# Predictions of a model fitted to DFT for materials that may not exist

We ran ML-r2SCAN meta-GGA on a-HfO2 with a MoNi overlayer, with 2 O/nm² at the interface (remark: a learned potential made the glass; this method failed a lab check) and found that its Φm,eff is 4.39 eV.

When Fm-3m Ag(111) on P2/c YTaO4(001) is calculated with ML-r2SCAN+rVV10 with HSE06 band edges (remark: this method failed a lab check), the n-type barrier height is 1.03 eV.

When a Sb(0001) coating on CaTiO3(100) is calculated with ML-r2SCAN+rVV10 with HSE06 band edges, the n-type barrier height is 0.65 eV.

When Ba2CaAs2O8 (R-3m) is calculated with ML-HSE06 hybrid DFT, the high-frequency dielectric constant ε∞ is 3.16.

We ran ML-HSE06 hybrid DFT on C6H6MnN10O2Te (102) (P-1) (from the bulk band edges) and found that its E_vac − E_VBM is 5.79 eV.

We ran ML-r2SCAN meta-GGA on Zn4Cu2Te3WS5 (Pca2_1) and found that its predicted band gap is 0.63 eV.

When the a-SiO2/a-HfO2 heterostructure with a ternary oxide interlayer of 75 cation% Ge and 25 cation% Al is calculated with ML-r2SCAN meta-GGA (remark: a learned potential made the glass; this method failed a lab check; the HfO2 is largely crystalline), the change in threshold voltage is 0.022 V.

When RbSc3F10 (Pmma) is calculated with ML-r2SCAN meta-GGA, the high-frequency dielectric constant ε∞ is 2.34.

When Fe7Nb2Sc2Si (P3m1) is calculated with ML-r2SCAN meta-GGA, the compression modulus is 145 GPa.

We ran ML-r2SCAN+rVV10 on glassy GeO2-Ta2O5 (molar ratio 85.7:14.3) (remark: a learned potential made the glass) and found that its elastic modulus (E) is 59 GPa.

When glassy P2O5-La2O3-PbO (molar ratio 56.5:17.4:26.1) is calculated with ML-r2SCAN meta-GGA (remark: a learned potential made the glass), the εs is 9.9.

When the HfZn2/ZnO(000-1) interface is calculated with ML-r2SCAN with HSE06 band edges (remark: this method failed a lab check), the n-type barrier height is 0.18 eV.